Surrogate-model predictions

YCuS2 (001)/AgAuF4 (112) interface; estimated r²SCAN+rVV10; work of separation per unit area: 0.72 J/m²
BaF2 (111)/CaP (10-10) interface; estimated r²SCAN+rVV10; work of separation per unit area: 1.03 J/m²
Fm-3m Fe3Al(110) on Pm-3m LuPd(100); estimated r²SCAN+rVV10; work of separation per unit area: 3.26 J/m²
Y2BiO2 (103)/BaAgP (0001) interface; estimated r²SCAN+rVV10 (remark: this method failed a lab check: work of separation); work of separation per unit area: 0.51 J/m²
Ir3Si (101)/Sr2PdO3 (001) interface; estimated r²SCAN+rVV10 (remark: this method failed a lab check: work of separation); work of separation per unit area: 0.94 J/m²
C2/m TaAs2(10-1) on Cmc21 MoP2(021); estimated r²SCAN+rVV10; work of separation per unit area: 1.42 J/m²
I41/amd WB(001) on Fdd2 Y3Ge5(011); estimated r²SCAN+rVV10; work of separation per unit area: 2.49 J/m²
P4/mmm MnGa(001) on Im-3m Ir3Ge7(100); estimated r²SCAN+rVV10; work of separation per unit area: 2.98 J/m²
P63/mmc Zr(0001) on Pm-3m RbGeI3(100); estimated r²SCAN+rVV10 (remark: this method failed a lab check: work of separation); work of separation per unit area: 1.61 J/m²
BaNb7O9 (001)/ThRh3 (111) interface; estimated r²SCAN+rVV10; work of separation per unit area: 1.75 J/m²
HoTe (100)/RbIO3 (11-20) interface; estimated r²SCAN+rVV10 (remark: this method failed a lab check: work of separation); work of separation per unit area: 1.63 J/m²
Pm-3m CoAl(110) on P4/mmm TaRu(101); estimated r²SCAN+rVV10; work of separation per unit area: 4.69 J/m²